# Output of a DFT surrogate for materials that may not exist

Formula & Space group & Method & Mean electron effective mass [electron masses] \\
\hline
Zr7TcO16 & I-4 & ML-r²SCAN & 9.9 \\
NaScS$_2$ & C2/m & ML-r2SCAN+rVV10 & 0.72 \\
Sr3In2P4 & C2/c & ML-r2SCAN+rVV10 & 0.53 \\
Tb$_2$MgTiO$_6$ & P2$_1$/c & ML-r²SCAN & 3.8 \\
La4SeSF8 & P42/mnm & ML-r²SCAN & 2.54 \\
ordered KTa$_{0.5}$Nb$_{0.5}$Br$_4$O & C2 & ML-r2SCAN+rVV10 & 2.39 \\
LiP$_3$O$_8$ & P2$_1$/m & ML-r²SCAN & 0.61 \\
SrPd(PO$_4$)$_2$ & P$\bar{3}$ & ML-r²SCAN & 10.6 \\